Properties predicted by machine learning for known or invented materials (not first-principles results):

ML-r2SCAN+rVV10 run on LaBi3O6 in C2, (100) surface finished: ionization potential (IP) = 4.86 eV
ML-r2SCAN run on (010)-oriented monoclinic CaMg2Ga2N4 surface in Cm, #8 finished: ionization potential (IP) = 4.29 eV
ML-r2SCAN run on (112)-oriented tetragonal Ba2CaUO6 surface in I4/m, #87 finished: ionization potential (IP) = 5.34 eV
ML-r2SCAN run on Bi4SiSe7 in P-3m1, (10-10) surface finished: ionization potential (IP) = 5.16 eV
ML-r2SCAN+rVV10 run on Ca3Y2Sb4 in C2221, (010) surface finished: ionization potential (IP) = 3.99 eV
ML-r2SCAN run on (010)-oriented monoclinic HgZn2Be3Se6 surface in Cm, #8 finished: ionization potential (IP) = 6.00 eV
ML-r2SCAN+rVV10 run on Na2HfTe3 in C2/m, (10-1) surface finished: ionization potential (IP) = 5.07 eV
ML-r2SCAN run on (0001)-oriented trigonal K2Sn2Si2O7 surface in P-3m1, #164 finished: ionization potential (IP) = 4.30 eV
ML-r2SCAN run on (001)-oriented triclinic CaSn2O5 surface in P-1, #2 finished: ionization potential (IP) = 6.24 eV
ML-r2SCAN+U+rVV10 run on (01-12)-oriented rhombohedral In2O3 surface in R-3c, #167 finished: ionization potential (IP) = 6.24 eV
ML-r2SCAN+U+rVV10 run on (100)-oriented monoclinic CuFe2CaN2O4F12 surface in C2/c, #15 finished: ionization potential (IP) = 8.43 eV
ML-r2SCAN run on (001)-oriented monoclinic YSi2N3 surface in C2/m, #12 finished: ionization potential (IP) = 4.12 eV